Rough figures, taken from calculations and perturbed at random

## baddeleyite-type hafnium oxide, complex formed by nitrogen replacing oxygen and copper in an interstitial position
approximate DFT-HSE06 results
remark: N_O–Cu_i(+5) may not be converged; the host may rearrange around N_O(+3)
binding energy of the complex (isolated defects minus complex) for N<sub>O</sub><sup>3+</sup> + Cu<sub>i</sub><sup>2+</sup> -> (N<sub>O</sub>–Cu<sub>i</sub>)<sup>5+</sup>: -1.39 eV